amorphous Hf36Zr27Al19Si18 oxynitride with 17% N by ML-r2SCAN+rVV10 (remark: a learned potential made the glass) → mass per unit volume 6.24 g/cm3
CaV2W4S12 (#162) by ML-HSE06 → predicted bandgap energy 1.32 eV
BaNd2PtO5 (100) surface (#127), from the bulk band edges by ML-HSE06 (remark: 4f levels left out) → ionization potential 3.05 eV
Pa3Mn2Al3 (#63), interchange of one Mn atom and one Pa atom, charge: 0 by ML-r²SCAN → E_f (close antisite pair) 1.08 eV
Ba3InRh2O9 (P63/mmc) by ML-HSE06 → predicted bandgap energy 0.22 eV
amorphous Se-Te-Sb (47 at.% Te and 2 at.% Sb, balance Se) by ML-r2SCAN with HSE06's shift (remark: a learned potential made the glass; this method failed a lab check) → predicted optical band gap (Tauc) 0.73 eV
amorphous IGTO (Sn:Ga:In = 64:25:11) by ML-r2SCAN+rVV10 (remark: a learned potential made the glass) → energy of formation ΔEf -1.80 eV per atom
LiLa4CuO8 (#65) by ML-HSE06 → enthalpy of formation -2.84 eV per atom
amorphous aluminum hafnium magnesium niobium oxide (Al0.68Hf0.15Mg0.14Nb0.03O1.535) by ML-r2SCAN with HSE06's shift (remark: a learned potential made the glass; this method failed a lab check) → predicted optical band gap (Tauc) 4.93 eV
interface of β-AlGa0.75In0.25O3 with β-In0.5Al0.5GaO3 on a (−201) β-Al0.5Ga1.5O3 substrate by an ML model of a dielectric-dependent hybrid + SOC (remark: this method failed a lab check) → valence band offset (β-AlIn0.25Ga0.75O3 relative to β-Al0.5In0.5GaO3) -0.47 eV
Yb4Mg2In5 (Pmmn) by ML-r²SCAN → enthalpy of formation -0.50 eV per atom
MgZn2S3 (#9), S-on-Mg antisite defect (S_Mg) by ML-HSE06 (remark: further charges may be stable) → (0/−1) CTL above the VBM 2.13 eV